Machine-learning estimates, not calculations

{"formula": "InGaZnO4", "sg": "P2/m", "case": "Li_Zn-W_Zn pair, an ordered alloy", "xc": "estimated HSE06", "binding energy (positive if they attract) (Li_Zn(-1) + W_Zn(+2) → Li_Zn–W_Zn(+1)) [eV]": 0.8}
{"formula": "monoclinic hafnium oxide", "sg": "P2_1/c", "case": "complex of substitutional Nb on the Hf site and a vanadium interstitial", "xc": "estimated HSE", "association energy (Nb_Hf^• + vanadium_i^••• → (Nb_Hf-vanadium_i)^••••, positive = bound) [eV]": -0.47}
{"formula": "monoclinic ZrO2", "case": "W-on-Zr substitution immediately neighbouring substitutional Na on the Zr site", "xc": "surrogate HSE06", "reaction energy gain for Na_Zr(-1) + W_Zr(+2) → Na_Zr–W_Zr(+1) [eV]": 0.7}
{"formula": "zinc-blende CdTe", "case": "I_Te-Cr_i pair", "xc": "ML-predicted HSE06", "reaction energy gain for I_Te(+1) + Cr_i(+2) → I_Te–Cr_i(+3) [eV]": -0.55}
{"formula": "C-type Y2O3", "case": "iodine on the oxygen site beside gallium substituting for yttrium", "xc": "ML-predicted HSE06", "binding energy associated with Ga_Y(+2) + I_O(+3) → Ga_Y–I_O(+5) [eV]": 1.06}
{"formula": "low quartz (SiO2)", "case": "nearest-neighbor pair of a N_i interstitial and aluminum replacing a silicon atom", "xc": "estimated HSE06", "complex binding energy for total charge -2 [eV]": -1.11}
{"formula": "zinc-blende InP", "case": "1NN complex of one La atom in place of a host In atom with a single Si atom replacing In", "xc": "ML-estimated HSE06", "binding energy of the pair in charge state +1 [eV]": 0.15}
{"formula": "cubic diamond (C)", "case": "calcium in place of one carbon atom next to substitutional germanium on the carbon sublattice", "xc": "surrogate HSE06", "fixed-charge binding energy (q = 0) [eV]": 2.37}
{"formula": "silicon", "case": "Co_i-Cr_i pair", "xc": "ML-predicted HSE06", "binding energy (positive if they attract) (Co_i(+1) + Cr_i(+1) → Co_i–Cr_i(+2)) [eV]": -0.09}
{"formula": "α-Al2O3", "case": "1NN complex of an extra F atom between lattice sites with a single B atom replacing Al", "xc": "ML-HSE06", "binding energy (Fermi level at the conduction band's bottom) [eV]": 0.06}
{"formula": "bixbyite In2O3", "case": "Mg on the In sublattice next to a single P atom replacing In", "xc": "ML-predicted HSE06", "binding energy with the Fermi level at mid-gap [eV]": 1}
{"formula": "2H-AlN", "case": "In_Al-V_Al pair", "xc": "ML-predicted HSE06", "binding energy of the neutral pair [eV]": 0.09}
{"formula": "HfSiO4", "sg": "I41/amd", "case": "P_Si-Zr_Si complex", "xc": "estimated HSE06", "charge-conserving binding energy for P_Si(+1) + Zr_Si(+1) → P_Si–Zr_Si(+2) [eV]": -0.1}
{"formula": "wurtzite GaN", "sg": "P63mc", "case": "As on the N sublattice as a nearest neighbour of La substituting for Ga", "xc": "surrogate HSE06", "binding energy (positive if they attract) (As_N(+1) + La_Ga(+1) + h⁺ → As_N–La_Ga(+3)) [eV]": 0.44}
{"formula": "orthorhombic Si2N2O", "case": "nearest-neighbor pair of a Be atom at an interstitial site and O in place of one N atom", "xc": "surrogate HSE06", "binding energy (positive if they attract) (O_N(+1) + Be_i(+2) → O_N–Be_i(+3)) [eV]": -2.1}
{"formula": "monoclinic Ga2O3", "case": "Cl on O's site next to interstitial C", "xc": "surrogate HSE06", "binding energy (positive if they attract) (between neutral defects) [eV]": -0.08}
{"formula": "zinc-blende GaSb", "sg": "F-43m", "case": "complex of a vacancy on the Ga site and a Li interstitial", "xc": "ML-HSE06", "binding energy, neutral complex from neutral partners [eV]": 1.26}
{"formula": "zinc-blende ZnSe", "case": "Al_Zn substitution paired with a Cu_i interstitial", "xc": "ML-estimated HSE06", "binding energy of the pair in charge state 0 [eV]": 0.73}
{"formula": "CuAu-I ordered InGaAs2", "sg": "P-4m2", "case": "La on In's site next to interstitial vanadium (V, which isn't a vacancy), an ordered alloy", "xc": "ML-predicted HSE06 hybrid DFT", "binding energy of the complex (> 0 is attractive) for (La_In-vanadium_i)•• from La_In× + vanadium_i•• [eV]": 0.21}
{"formula": "HfZrO4", "sg": "Pc", "case": "first-neighbour pair formed by the Sc_Zr substitutional defect and Mn substituting for Hf, an ordered alloy", "xc": "estimated HSE06", "binding energy (attraction positive) for Mn_Hf(-1) + Sc_Zr(-1) → Mn_Hf–Sc_Zr(-2) [eV]": -0.05}
{"formula": "anatase TiO2", "sg": "I41/amd", "case": "Ta on the Ti site beside Nb at a Ti site", "xc": "ML-predicted HSE06", "binding energy of the +2 complex [eV]": -0.11}
{"formula": "fluorite CeO2", "case": "vacancy of Ce next to interstitial Co", "xc": "surrogate HSE06", "equilibrium binding energy at mid-gap [eV]": 3.5}
{"formula": "quartz-type GeO2", "case": "Ta_Ge-Na_i complex", "xc": "ML-predicted HSE06", "binding energy of the +2 complex [eV]": -0.54}
{"formula": "2H-WS2", "sg": "P63/mmc", "case": "F on S's site next to Sc on W's site", "xc": "ML-HSE06", "binding energy (positive if they attract) (between neutral defects) [eV]": 2.27}